Machine-learning estimates, not calculations

- β-Si3N4 (space group P63/m), substitutional Hf on the Si sublattice paired with Ta substituting for Si: ML-predicted HSE06 (remark: shallow levels aren't counted) location of ε(-2/-3) above the valence band edge 5.6 eV
- hexagonal La2O3 (space group P-3m1), substitutional Zr on the La site in the first coordination shell of Ag occupying one La site: ML-HSE06 defect-pair binding energy for Ag_La(-2) + Zr_La(+1) → Ag_La–Zr_La(-1) 0.53 eV